At the ML-r2SCAN meta-GGA level, Na6Al3Zn6AgTe8S6 (space group Pmn21) shows a bulk modulus B of 38.9 GPa.
According to ML-r2SCAN meta-GGA, a dilute Ca solute in Ti (space group P63/mmc) has an E_sol relative to the pure solute element of 2.17 eV.
According to ML-r2SCAN meta-GGA, Mg(BaF2)2(AsF6)2 (space group P2/m) has a high-frequency dielectric constant ε∞ (r2SCAN) of 2.07.
At the ML model of a dielectric-dependent hybrid + spin-orbit coupling level, Ba0.5Ca0.5HfO3/KNbO3 on CaHfO3(001) (remark: this method failed a lab check) shows a valence band offset Ev(first layer) − Ev(second layer) of -0.42 eV.
According to ML-r2SCAN meta-GGA, YOBr (yttrium oxide bromide) (space group P213) has a Tr(κL)/3 of the isotopically pure material at room temperature (BTE, r2SCAN functional) of 3.6 W/(m·K).
According to ML-r2SCAN meta-GGA, the (101) facet of PbAl2O2 (space group I4/mmm) has an E_surf of 0.74 J m-2.
At the ML-r²SCAN+rVV10 with HSE06 band edges level, the TiO2-terminated cubic perovskite-type SrTiO3(001)/Ag(111) interface shows a Schottky barrier Φn of 0.27 eV.
At the ML-r2SCAN meta-GGA level, a film of Nb on O-terminated diamond(001) shows an interfacial energy γ of -5.03 J m-2.
At the ML-r2SCAN meta-GGA level, MnCo2Ir5 (space group Amm2) shows a predicted electronic band gap of 0.00 eV.
According to ML-r²SCAN+rVV10 with HSE06 band edges, cubic AgCl(100)/cubic GaP(110) has a valence band offset Ev(film) − Ev(substrate) of -1.12 eV.
At the ML-r²SCAN+rVV10 with HSE06 band edges level, Ir(001) on YVO4(110) (zircon structure) shows a Schottky barrier Φn of 0.75 eV.
At the ML-r²SCAN+rVV10 level, the (001) facet of Cs2AsS5 (space group P-1) (from the bulk band edges) shows an ionization potential (IP) of 4.59 eV.
According to ML-r²SCAN, quasi-harmonic to first order, La2Ga2Sn3 (space group C2/m) has a mean linear thermal expansion coefficient at room temperature from r2SCAN of 14.2 ×10⁻⁶ K⁻¹.
At the ML-r²SCAN+rVV10 level, As17Ge60S23 glass (remark: a learned potential made the glass) shows an energy of formation of 0.02 eV atom⁻¹.
At the ML-r²SCAN+rVV10 with HSE06 band edges level, cubic NaCl(100)/tetragonal InGaP2(100) [zincblende (110)] shows a valence band offset Ev(film) − Ev(substrate) of -3.13 eV.
At the ML-r2SCAN meta-GGA level, AgPO2 (space group I-42d) (calculated at 300 K) shows an isotopically pure lattice thermal conductivity of 1.11 W/(m·K).